Machine-learning estimates for known or invented materials (not calculations)

Crystal; Space group; Method; Distance to the next valence band of its spin [eV]
Ac2K3MnO6; C2/m, #12; ML-r2SCAN+rVV10; 0.80